# Properties predicted by machine learning for possibly hypothetical materials (not calculations)

At the ML-r2SCAN+rVV10 level, Ba2Cd3Ge3O13 [R3] shows a shear modulus of 26.7 GPa. According to ML-DFT (r2SCAN), tetragonal W₃Pt₂₀Hg₃Ni₄ [P4/mmm, tetragonal] has a shear modulus of 73 GPa. According to ML-r2SCAN+rVV10, Ga3Si2AsPt [Ccc2] has a shear modulus of 48.1 GPa. According to ML-DFT (r2SCAN), orthorhombic SiGeN₂O [Ima2, orthorhombic] has a shear modulus of 78 GPa. At the ML-DFT-PBEsol level, trigonal Y₄Al₂N₃ [P-3m1, trigonal] shows a shear modulus of 61 GPa. At the ML-DFT (r2SCAN) level, cubic Ir₄Sr₃Ge₄ [I-43m, cubic] shows a shear modulus of 51 GPa. According to ML-r2SCAN+U, triclinic Re₃Mo₅Ca₈O₂₄ [P-1, triclinic] has a shear modulus of 79 GPa. At the ML-DFT (r2SCAN) level, trigonal Rh₄Ir₈Zr₂HfCa₃ [P-31m, trigonal] shows a shear modulus of 84 GPa. At the ML-DFT (r2SCAN) level, BaGa4Si3Ge [I4/m] shows a shear modulus of 43.2 GPa. At the ML-DFT (r2SCAN) level, monoclinic TaCaNF₄ [C2/c, monoclinic] shows a shear modulus of 24.3 GPa. According to ML-r2SCAN+rVV10, tetragonal ThSrK₂S₄ [I-42m, tetragonal] has a shear modulus of 22.3 GPa. At the ML-DFT (r2SCAN) level, NaTi2SbO6 [P4mm] shows a shear modulus of 37.1 GPa.